Values estimated by a neural network for real and hypothetical materials (not first-principles results)

We ran ML-r²SCAN with HSE06 band edges on AlN(0001) with a TaRh$_3$ overlayer (remark: this method failed a lab check) and found that its electron Schottky barrier is 3.25 eV.

When InP(001) with a LaH$_2$ overlayer is calculated with ML-r²SCAN with HSE06 band edges (remark: this method failed a lab check), the electron Schottky barrier is -0.03 eV.

When Ta2Co on c-BN(110) is calculated with ML-r²SCAN with HSE06 band edges (remark: this method failed a lab check), the electron Schottky barrier is 3.04 eV.

We ran ML-r²SCAN with HSE06 band edges on InAs(001) with an Au$_3$In overlayer (remark: this method failed a lab check) and found that its electron Schottky barrier is -0.31 eV.

When SiGe(110) with a TiAl overlayer is calculated with ML-r²SCAN with HSE06 band edges (remark: this method failed a lab check), the electron Schottky barrier is 0.51 eV.

When AlGaN$_2$(000-1) with an IrSn$_2$ overlayer is calculated with ML-r²SCAN with HSE06 band edges (remark: this method failed a lab check), the electron Schottky barrier is 2.60 eV.

We ran ML-r²SCAN with HSE06 band edges on HfSn on β-Ga2O3(001) (remark: this method failed a lab check) and found that its electron Schottky barrier is -0.07 eV.

We ran ML-r²SCAN with HSE06 band edges on SiGe(110) with a SrSi overlayer (remark: this method failed a lab check) and found that its electron Schottky barrier is 0.70 eV.

We ran ML-r²SCAN with HSE06 band edges on AlN(000-1) with a PdGe overlayer (remark: this method failed a lab check) and found that its electron Schottky barrier is 3.00 eV.

We ran ML-r²SCAN with HSE06 band edges on LaRu2 on AlGaAs2(110) (remark: this method failed a lab check) and found that its electron Schottky barrier is 0.79 eV.

We ran ML-r²SCAN with HSE06 band edges on Hf2Cu on 4H-SiC(000-1) (remark: this method failed a lab check) and found that its electron Schottky barrier is 1.00 eV.

We ran ML-r²SCAN with HSE06 band edges on β-Ga$_2$O$_3$(-201) with a CaAl$_2$ overlayer (remark: this method failed a lab check) and found that its electron Schottky barrier is -0.31 eV.

We ran ML-r²SCAN with HSE06 band edges on c-BN(110) with a ScNi$_2$ overlayer (remark: this method failed a lab check) and found that its electron Schottky barrier is 2.89 eV.

We ran ML-r²SCAN with HSE06 band edges on α-Ga$_2$O$_3$(0001) with a HfGe overlayer (remark: this method failed a lab check) and found that its electron Schottky barrier is 0.17 eV.

We ran ML-r²SCAN with HSE06 band edges on Si(001) with a Ni$_2$P overlayer (remark: this method failed a lab check) and found that its electron Schottky barrier is 0.55 eV.

When O-terminated diamond(001) with an Y$_5$Si$_3$ overlayer is calculated with ML-r²SCAN with HSE06 band edges (remark: this method failed a lab check), the electron Schottky barrier is 3.66 eV.

We ran ML-r²SCAN with HSE06 band edges on Cd$_2$SeTe(001) with a TiGa$_3$ overlayer (remark: this method failed a lab check) and found that its electron Schottky barrier is -0.03 eV.

We ran ML-r²SCAN with HSE06 band edges on InAlP$_2$(001) with a Pt$_2$Sn$_3$ overlayer (remark: this method failed a lab check) and found that its electron Schottky barrier is 1.24 eV.

We ran ML-r²SCAN with HSE06 band edges on Ge(001) with a Co$_3$B overlayer (remark: this method failed a lab check) and found that its electron Schottky barrier is 0.57 eV.

When BeTe(001) with a Mg$_2$Au overlayer is calculated with ML-r²SCAN with HSE06 band edges (remark: this method failed a lab check), the electron Schottky barrier is 1.51 eV.

We ran ML-r²SCAN with HSE06 band edges on 3C-SiC(110) with a La$_2$Ni$_3$ overlayer (remark: this method failed a lab check) and found that its electron Schottky barrier is 0.61 eV.

When Si(110) with a Nb$_6$C$_5$ overlayer, with interfacial Pt is calculated with ML-r²SCAN with HSE06 band edges (remark: this method failed a lab check), the electron Schottky barrier is 0.53 eV.

When InAs(110) with an YZn overlayer is calculated with ML-r²SCAN with HSE06 band edges (remark: this method failed a lab check), the electron Schottky barrier is -0.55 eV.

When IrSn2 on BP(001) is calculated with ML-r²SCAN with HSE06 band edges (remark: this method failed a lab check), the electron Schottky barrier is 1.30 eV.

We ran ML-r²SCAN with HSE06 band edges on GaAs(110) with an AuAl$_2$ overlayer (remark: this method failed a lab check) and found that its electron Schottky barrier is 0.73 eV.

We ran ML-r²SCAN with HSE06 band edges on ZnO(000-1) with a Sn overlayer (remark: this method failed a lab check) and found that its electron Schottky barrier is 0.15 eV.

We ran ML-r²SCAN with HSE06 band edges on α-Ga$_2$O$_3$(11-20) with an IrO$_2$ overlayer (remark: this method failed a lab check) and found that its electron Schottky barrier is 1.86 eV.

We ran ML-r²SCAN with HSE06 band edges on InP(110) with a VB overlayer (remark: this method failed a lab check) and found that its electron Schottky barrier is 0.28 eV.

When SiGe(110) with a PtPb$_4$ overlayer is calculated with ML-r²SCAN with HSE06 band edges (remark: this method failed a lab check), the electron Schottky barrier is 0.81 eV.

We ran ML-r²SCAN with HSE06 band edges on Si(001) with a CuS$_2$ overlayer, with interfacial C (remark: this method failed a lab check) and found that its electron Schottky barrier is 0.23 eV.

When Nb2AlC on AlGaN2(000-1) is calculated with ML-r²SCAN with HSE06 band edges (remark: this method failed a lab check), the electron Schottky barrier is 1.90 eV.

We ran ML-r²SCAN with HSE06 band edges on 4H-SiC(0001) with a BeCu overlayer (remark: this method failed a lab check) and found that its electron Schottky barrier is 1.38 eV.